Surrogate-model predictions

At the ML-estimated r²SCAN+rVV10 level, I4/mcm Ta2Ni(211) on Ibam Ba2ZnBi2(011) (remark: this method failed a lab check: work of separation) shows an interfacial work of separation of 2.11 J/m². According to ML-estimated r²SCAN+rVV10, Im-3m Li(110) covered by P63/mmc Hf(0001) has an interfacial work of separation of 1.88 J/m². At the ML-estimated r²SCAN+rVV10 level, R-3 ZnTiO3(0001) covered by Pm-3m PdCu3(110) (remark: this method failed a lab check: work of separation) shows an interfacial work of separation of 1.56 J/m². At the ML-estimated r²SCAN+rVV10 level, Immm CsO(010) covered by I-42d SiO2(101) shows an interfacial work of separation of 1.18 J/m². At the ML-estimated r²SCAN+rVV10 level, R-3m RbHoSe2(10-14) covered by Fd-3m LaPt2(111) (remark: this method failed a lab check: work of separation) shows an interfacial work of separation of 1.25 J/m². At the ML-estimated r²SCAN+rVV10 level, Pnnm In4Se3(010) covered by Fm-3m Rb2O(111) shows an interfacial work of separation of 0.29 J/m². At the ML-estimated r²SCAN+rVV10 level, P63/mmc MoS2(0001) covered by P-3m1 CaMg2N2(0001) shows an interfacial work of separation of 0.5 J/m². At the ML-estimated r²SCAN+rVV10 level, V(110) on Y2Si2O7(111) (thortveitite structure) (remark: this method failed a lab check: a work of adhesion's change between two substrates) shows an interfacial work of separation of 1.81 J/m². At the ML-estimated r²SCAN+rVV10 level, Ti(0001)/Sr-terminated SrMoO3(001) (remark: this method has passed no lab check, and failed one on pairs that react) shows an interfacial work of separation of 1.92 J/m². At the ML-estimated r²SCAN+rVV10 level, Fm-3m Li2O(111) covered by P-3m1 Ag2F(01-11) (remark: this method failed a lab check: work of separation) shows an interfacial work of separation of 0.81 J/m². At the ML-estimated r²SCAN+rVV10 level, Pnma GdScO3(100) covered by I4/mmm TiGa3(112) (remark: this method failed a lab check: work of separation) shows an interfacial work of separation of 1.57 J/m². At the ML-estimated r²SCAN+rVV10 level, Pnma SrNbO3(010) on Fm-3m MgS(100) (remark: this method failed a lab check: work of separation) shows an interfacial work of separation of 0.99 J/m². According to ML-estimated r²SCAN+rVV10, Pt3Sn(111)/MgWO4(010) (remark: this method failed a lab check: a work of adhesion's change between two substrates) has an interfacial work of separation of 0.66 J/m². According to ML-estimated r²SCAN+rVV10, Fm-3m VN(100) on Fm-3m CoSi2(111) has an interfacial work of separation of 1.5 J/m². At the ML-estimated r²SCAN+rVV10 level, R-3m PtCoO2(0001) on P63/mmc Mg(0001) shows an interfacial work of separation of 4.68 J/m². According to ML-estimated r²SCAN+rVV10, P-3m1 MgCl2(0001) covered by Imma Zn2SnO4(100) [spinel (110)] has an interfacial work of separation of 0.33 J/m². At the ML-estimated r²SCAN+rVV10 level, Cmc21 Ge2ON2(100) covered by P63/mmc Zr2InN(0001) (remark: this method failed a lab check: work of separation) shows an interfacial work of separation of 4.11 J/m². At the ML-estimated r²SCAN+rVV10 level, P63/mmc Ru(0001) covered by P4/mcc NbTe4(100) shows an interfacial work of separation of 1.8 J/m². At the ML-estimated r²SCAN+rVV10 level, P4/nmm SmSF(001) on R-3m NaInS2(10-14) shows an interfacial work of separation of 0.84 J/m². According to ML-estimated r²SCAN+rVV10, Pb(001) on HfSiO4(100) (zircon structure) (remark: this method failed a lab check: a work of adhesion's change between two substrates) has an interfacial work of separation of 0.42 J/m². According to ML-estimated r²SCAN+rVV10, Fd-3m Ge(110) covered by R3m MoS2(0001) has an interfacial work of separation of 0.29 J/m². At the ML-estimated r²SCAN+rVV10 level, P63mc ZnO(10-10) covered by P63mc AlN(0001)A shows an interfacial work of separation of 3.02 J/m². At the ML-estimated r²SCAN+rVV10 level, P42/mnm NiF2(100) on R3c LiNbO3(11-20) shows an interfacial work of separation of 1.99 J/m². According to ML-estimated r²SCAN+rVV10, Pd(001)/Ta-terminated ε-TaN-type TaN(0001) (remark: this method has passed no lab check, and failed one on pairs that react) has an interfacial work of separation of 5.83 J/m². According to ML-estimated r²SCAN+rVV10, P63/mcm Zr5Si3(10-10) covered by P63/mmc WB2(0001) has an interfacial work of separation of 5.02 J/m². At the ML-estimated r²SCAN+rVV10 level, Pb(001)/B-terminated ReB2(0001) (remark: this method has passed no lab check, and failed one on pairs that react) shows an interfacial work of separation of 0.92 J/m². According to ML-estimated r²SCAN+rVV10, Fm-3m YH2(111) on R-3c Zr3O(11-23) has an interfacial work of separation of 2.07 J/m². At the ML-estimated r²SCAN+rVV10 level, Cmcm TiSi2(010) covered by P-6m2 WC(10-10) shows an interfacial work of separation of 4.06 J/m². At the ML-estimated r²SCAN+rVV10 level, P42/mnm IrO2(110) covered by I4/mcm Fe2B(001) shows an interfacial work of separation of 3.42 J/m². According to ML-estimated r²SCAN+rVV10, Pm-3m LaAlO3(110) covered by Pna21 CdP2(100) has an interfacial work of separation of 0.98 J/m². At the ML-estimated r²SCAN+rVV10 level, R-3m RbLaO2(0001) covered by P63mc ZnS(10-10) [4H polytype] shows an interfacial work of separation of 0.28 J/m². At the ML-estimated r²SCAN+rVV10 level, P213 CoSi(110) covered by I4/mmm TaNi2(112) shows an interfacial work of separation of 4.46 J/m².